- ZrSi3O8 (space group #154), Cl incorporated on the O sublattice (ClO): ML-HSE06 hybrid DFT (remark: further charges may be stable) (0/+) CTL above the VBM 4.85 eV
- rhombohedral AgAu3S2 (space group #166), substitutional Ho impurity at the Ag site: ML-HSE06 hybrid DFT (remark: further charges may be stable; 4f levels left out) (0/+) CTL above the VBM 1.52 eV
- LiBrF4 (space group #129), F monovacancy (VF): ML-DD-RSH-CAM (remark: further charges may be stable) (0/+) CTL above the VBM 4.30 eV
- AgGaS2 (space group #122), Sr incorporated on the Ag sublattice (SrAg): ML-r2SCAN with HSE06 band edges (remark: further charges may be stable) (0/+) CTL above the VBM 2.24 eV
- kesterite-type Ag2ZnGeSe4, Li interstitial defect (Li_{i}): ML-HSE06 hybrid DFT (remark: further charges may be stable) (0/+) CTL above the VBM 1.31 eV
- ZnSb2O6 (space group #136), Cl incorporated on the O sublattice (ClO): ML-r2SCAN with HSE06 band edges (remark: further charges may be stable) (0/+) CTL above the VBM 2.75 eV
- ScVO4 (space group #141), N incorporated on the O sublattice (N_{O}): ML-r2SCAN with HSE06 band edges (remark: further charges may be stable) (0/+) CTL above the VBM 1.73 eV
- LiBH4 (space group #137), H monovacancy (VH): ML-r2SCAN with HSE06 band edges (remark: further charges may be stable) (0/+) CTL above the VBM 4.06 eV
- Ba3(BO3)As (space group P63/mmc), Te on As's site: ML-r2SCAN with HSE06 band edges (remark: further charges may be stable) (0/+) CTL above the VBM 2.21 eV
- ZnSiP2 (space group #122), antisite P on the Zn sublattice (PZn): ML-r2SCAN with HSE06 band edges (remark: further charges may be stable) (0/+) CTL above the VBM 1.36 eV
- BaAl2O4 (space group #173), Si incorporated on the Al sublattice (SiAl): ML-HSE06 hybrid DFT (remark: further charges may be stable) (0/+) CTL above the VBM 5.59 eV
- Ba(OH)I (space group #62), Si incorporated on the O sublattice (SiO): ML-r2SCAN+rVV10 with HSE06 band edges (remark: further charges may be stable) (0/+) CTL above the VBM 2.82 eV
- BaB2Se4 (space group #9), C incorporated on the Se sublattice (CSe): ML-HSE06 hybrid DFT (remark: further charges may be stable) (0/+) CTL above the VBM 1.04 eV
- BaSr3ZnF10 (space group C2/m), Ba on Sr's site: ML-r2SCAN with HSE06 band edges (remark: further charges may be stable) (0/+) CTL above the VBM 1.57 eV
- PbSe (space group #225), Y incorporated on the Pb sublattice (YPb): ML-DD-RSH-CAM (remark: further charges may be stable) (0/+) CTL above the VBM 0.68 eV
- ordered Ga0.75Al0.25Sb (space group #215), native Sb interstitial (Sb_{i}): ML-HSE06 hybrid DFT (remark: further charges may be stable) (0/+) CTL above the VBM 0.53 eV